Surrogate-model predictions

[ML-r²SCAN+rVV10] YSF(10-10)/AlP(110) junction: work per unit area to separate the interface into two free surfaces = 0.9 J/m²
[ML-r²SCAN+rVV10] SnTe(110)/Cu3NbSe4(110) junction: work per unit area to separate the interface into two free surfaces = 0.6 J/m²
[ML-r²SCAN+rVV10] Os(0001) on MgB2(10−11) (aluminium diboride structure) (remark: this method has passed no lab check, and failed one on pairs that react): reversible work per unit area to separate the interface into two free surfaces = 3.8 J/m²
[ML-r²SCAN+rVV10] Ni(100)/Sc5Ge3(10-10) junction: work per unit area to separate the interface into two free surfaces = 4.1 J/m²
[ML-r²SCAN+rVV10] Cu(111)/Ag2BaS2(0001) junction (remark: this method failed a lab check: work of separation): work per unit area to separate the interface into two free surfaces = 1.4 J/m²
[ML-r²SCAN+rVV10] MoSi2(101)/Ba2PCl(0001) junction (remark: this method failed a lab check: work of separation): work per unit area to separate the interface into two free surfaces = 0.6 J/m²
[ML-r²SCAN+rVV10] Cu(111)/HfB12(111) junction: work per unit area to separate the interface into two free surfaces = 4.2 J/m²
[ML-r²SCAN+rVV10] Pbam Ti9Se2(010) on Cmcm TiSi2(010): work per unit area to separate the interface into two free surfaces = 3 J/m²
[ML-r²SCAN+rVV10] Nb(100)/HfSi(110) junction: work per unit area to separate the interface into two free surfaces = 3.6 J/m²
[ML-r²SCAN+rVV10] tetragonal GeO2(100)/PbBrF(001) junction: work per unit area to separate the interface into two free surfaces = 0.2 J/m²
[ML-r²SCAN+rVV10] YSi(001)/body-centered cubic W(110) junction: work per unit area to separate the interface into two free surfaces = 3.1 J/m²
[ML-r²SCAN+rVV10] Pnma YCuS2(100) on Pmn21 Cu2HgSiS4(010): work per unit area to separate the interface into two free surfaces = 0.7 J/m²
[ML-r²SCAN+rVV10] Pm-3m Ba3SnO(111) on P-3m1 Nd2O3(0001) (remark: this method failed a lab check: work of separation): work per unit area to separate the interface into two free surfaces = 1.2 J/m²
[ML-r²SCAN+rVV10] Nb3Se4(10-10)/Si(111) junction (remark: this method failed a lab check: work of separation): work per unit area to separate the interface into two free surfaces = 1.8 J/m²
[ML-r²SCAN+rVV10] Pt(100)/SiSe2(110) junction (remark: this method failed a lab check: work of separation): work per unit area to separate the interface into two free surfaces = 1.2 J/m²
[ML-r²SCAN+rVV10] TaRu(101)/NbRu(110) junction: work per unit area to separate the interface into two free surfaces = 4.9 J/m²
[ML-r²SCAN+rVV10] Cu2GeTe3(010)/BaCu2O2(001) junction (remark: this method failed a lab check: work of separation): work per unit area to separate the interface into two free surfaces = 0.8 J/m²
[ML-r²SCAN+rVV10] ScAl3(100)/orthorhombic CsPbBr3(010) junction (remark: this method failed a lab check: work of separation): work per unit area to separate the interface into two free surfaces = 1 J/m²
[ML-r²SCAN+rVV10] interface between Pd(111) and SnO2(101) (remark: this method failed a lab check: a work of adhesion's change between two substrates): reversible work per unit area to separate the interface into two free surfaces = 1.7 J/m²
[ML-r²SCAN+rVV10] TaNi3(001)/Mg2Si(110) junction (remark: this method failed a lab check: work of separation): work per unit area to separate the interface into two free surfaces = 3 J/m²
[ML-r²SCAN+rVV10] Pt6Si5(001)/RbHoSe2(0001) junction (remark: this method failed a lab check: work of separation): work per unit area to separate the interface into two free surfaces = 0.4 J/m²